- Cd3ZnS4 in P-43m, Ni on Cd's site, in the growth that favours it most: ML-r²SCAN with HSE06 band edges (remark: further charges may be stable) formation energy at the VBM for charge state 0 0.57 eV
- Ti(SeO₃)₂ in No. 14, N(O), in the growth that favours it most: ML-r²SCAN with HSE06 band edges (remark: further charges may be stable) formation energy at the VBM for charge state 0 4.38 eV
- ZnGeP₂ in No. 122, Ge(Zn), in the growth that favours it most: ML-r²SCAN with HSE06 band edges (remark: further charges may be stable) formation energy at the VBM for charge state 0 1.84 eV
- ZnSnP14 in Pnma, N on P's site, in the growth that favours it most: ML-r²SCAN with HSE06 band edges (remark: further charges may be stable) formation energy at the VBM for charge state 0 1.28 eV
- Ag2SnTeSe2 in Cmc21, Te on Se's site, in the growth that favours it most: ML-r²SCAN+rVV10 with HSE06 band edges (remark: further charges may be stable) formation energy at the VBM for charge state 0 0.05 eV
- HfO₂ in No. 61, La(Hf), in the growth that favours it most: ML-r²SCAN with HSE06 band edges (remark: further charges may be stable) formation energy at the VBM for charge state 0 3.09 eV
- V₂Ga₄Bi₄O₁₇ in No. 14, Oᵢ, in the growth that favours it most: ML-r²SCAN with HSE06 band edges (remark: further charges may be stable) formation energy at the VBM for charge state 0 2.48 eV